# Properties predicted by machine learning (not first-principles results)

Task: estimate the ML-DFT-HSE06 result for Ca$_{3}$BSe$_{3}$As (space group No. 194).
Answer: optical dielectric constant 5.73

Task: estimate the ML-DFT-r2SCAN result for AlAg$_{2}$BS$_{4}$ (space group No. 83).
Answer: optical dielectric constant 5.43

Task: estimate the ML-DFT-HSE06 result for ScAgSe2 (space group I41md).
Answer: optical dielectric constant 9.0

Q: What does ML-r²SCAN and r²SCAN+rVV10 give for VRb$_{2}$Se$_{5}$ (space group No. 9)?
A: The optical dielectric constant is 5.84.

Task: estimate the ML-DFT-r2SCAN result for CsRb2Be6I15 (space group P63).
Answer: r2SCAN electronic dielectric constant 3.24

Task: estimate the ML-r²SCAN+U and HSE06 result for nickel germanate (space group No. 62).
Answer: optical dielectric constant 3.78

Task: estimate the ML-DFT-HSE06 result for Ba4OI6 (space group P63mc).
Answer: optical dielectric constant 3.77

Q: What does ML-DFT-r2SCAN give for calcium nitride chloride (space group No. 166)?
A: The optical dielectric constant is 4.24.